Machine-learning estimates, not calculations

According to ML-estimated r2SCAN+rVV10, hexagonal sodium arsenide (0001) covered by cubic YAg (100) (remark: this method failed a lab check: work of separation) has a work of separation W_sep of 0.95 J/m2.
According to ML-estimated r2SCAN+rVV10, rhombohedral PdCoO₂ (011̄2) covered by hexagonal PtSb (101̄0) has a work of separation W_sep of 1.08 J/m2.